Surrogate-model predictions

With ML-estimated r2SCAN+rVV10, we obtain for ZrC (100) grown on CuAu3 (110) a W_sep of 2.5 J/m^2.
With ML-estimated r2SCAN+rVV10, we obtain for Pm-3m FeCo(110) on R-3m Ba3V2O8(01-12) (remark: this method failed a lab check: work of separation) a W_sep of 0.9 J/m^2.